ML-r²SCAN gives Li3Sc3TiIn2O11 [P-1] (at 300 K) a lattice heat conductivity of 5 W m⁻¹ K⁻¹.
ML-r²SCAN+rVV10 predicts that Y3AsS3 [P2_1/m, #11] (300 K) has a lattice heat conductivity of 5 W m⁻¹ K⁻¹.